compound, theory, remark, Young's modulus E [GPa]
amorphous Bi93Ti7 at 2.456 g/cm³, ML-r2SCAN+rVV10, a learned potential made the glass, 40.2
amorphous Ti31Pt33P24La12, ML-r2SCAN meta-GGA, a learned potential made the glass; the modulus is about 15% above a fully relaxed glass's, 106
a-Fe0.74Y0.11B0.08Si0.07, ML-r2SCAN meta-GGA, a learned potential made the glass; the modulus is about 15% above a fully relaxed glass's, 116
a-Fe0.68Co0.18B0.14, ML-r2SCAN meta-GGA, a learned potential made the glass; the modulus is about 15% above a fully relaxed glass's, 165
melt-quenched amorphous Zr0.78Ba0.22Ox, ML-r2SCAN+rVV10, a learned potential made the glass, 100
melt-quenched amorphous Hf0.49Sc0.28Nb0.23O1.97, ML-r2SCAN+rVV10, a learned potential made the glass, 129
melt-quenched amorphous La0.28Ti0.27Al0.26Zr0.19O1.73, ML-r2SCAN+rVV10, a learned potential made the glass, 110
amorphous P52Al48 oxynitride with 15% N, ML-r2SCAN+rVV10, a learned potential made the glass, 98
"melt-quenched amorphous SiH (atomic ratio Si:H = 34:66, mass density 1.881 g cm⁻³)", ML-r2SCAN+rVV10, a learned potential made the glass, 51.0
melt-quenched amorphous S0.85Ge0.08Ga0.07, ML-r2SCAN+rVV10, a learned potential made the glass, 12.9
amorphous Ta82Ti11Ga7 oxide, ML-r2SCAN+rVV10, a learned potential made the glass, 92
melt-quenched amorphous Nb0.81Si0.16Ge0.03Ox, ML-r2SCAN+rVV10, a learned potential made the glass, 62
amorphous Si71Y20La9 oxynitride with 34% N, ML-r2SCAN+rVV10, a learned potential made the glass, 115
melt-quenched amorphous Si0.68Zr0.2W0.12O2.12, ML-r2SCAN+rVV10, a learned potential made the glass, 60
amorphous Sb62Ga19In19 oxide, ML-r2SCAN+rVV10, a learned potential made the glass, 101
amorphous Co64Si25Pd11, ML-r2SCAN meta-GGA, a learned potential made the glass; the modulus is about 15% above a fully relaxed glass's, 157